According to ML-DFT-r2SCAN, La7Sn8Pb [P-43m, No. 215] has an ε2^inter(1.25 eV) of 26.1.
At the ML-DFT-r2SCAN level, Y4NiPd3 [Pmm2, No. 25] shows an ε2^inter(1.25 eV) of 21.4.